Machine-learning estimates, not calculations

estimated r²SCAN+rVV10 predicts that MgSe2(110) (Pa-3) on Sr3BiN(110) (Pm-3m) has an interface separation energy of 1.38 J/m².